Surrogate-model predictions

| Compound | Symmetry | Case | Theory | Remark | Result |
|---|---|---|---|---|---|
| zinc-blende ZnSe | - | Li at an interstitial site adjacent to Mo replacing Zn | ML-estimated hybrid DFT (HSE06) | shallow levels aren't counted | (2+/1+) charge transition level above the VBM 0.86 eV |
| anatase TiO₂ | #141 | S replacing O adjacent to Ag replacing Ti | estimated hybrid DFT (HSE06) | - | E_b (positive = bound) for (Ag(Ti)-S(O))¹⁺ formed from Ag(Ti)³⁻ + S(O)⁴⁺ 2.21 eV |
| m-HfO₂ | - | La replacing Hf adjacent to In replacing Hf | ML-estimated hybrid DFT (HSE06) | - | E_b (positive = bound) for (In(Hf)-La(Hf))⁰ formed from In(Hf)⁰ + La(Hf)⁰ 1.25 eV |
| 4H-SiC | #186 | Cu at an interstitial site adjacent to Sb replacing C | surrogate hybrid DFT (HSE06) | - | E_b (positive = bound) for (Sb(C)-Cuᵢ)⁰ formed from Sb(C)¹⁺ + Cuᵢ¹⁻ 0.84 eV |
| 2H-WSe₂ | #194 | C at an interstitial site adjacent to Ta replacing W | estimated hybrid DFT (HSE06) | - | E_b (positive = bound) for Fermi energy at the conduction band edge 0.2 eV |
| rutile SnO₂ | - | C at an interstitial site adjacent to Mn replacing Sn | ML-predicted hybrid DFT (HSE06) | - | E_b (positive = bound) for (Mn(Sn)-Cᵢ)³⁺ formed from Mn(Sn)⁰ + Cᵢ³⁺ 2.31 eV |
| α-Al₂O₃ | #167 | Si replacing O adjacent to In replacing Al | surrogate hybrid DFT (HSE06) | shallow levels aren't counted | (1−/2−) charge transition level above the VBM 5.06 eV |
| NiSi2 | Fm-3m | Mg migration by the vacancy mechanism, fluorite-type, on Si's site, paired with a vacancy of Si | surrogate DFT (r2SCAN) | - | migration barrier 1.99 eV |